Rough figures, taken from calculations and perturbed at random

monoclinic HfO2 (space group P21/c), O-site S neighboring Hf-site Lu (S(O)–Lu(Hf))
functional: approximate HSE06
remark: Lu_Hf–S_O(+7) may not be converged; the host may rearrange around Lu_Hf–S_O(+5); Lu_Hf–S_O(+5) may not be converged; a level of Lu_Hf–S_O may be missing
(7+/5+) level relative to the valence band maximum: 0.19 eV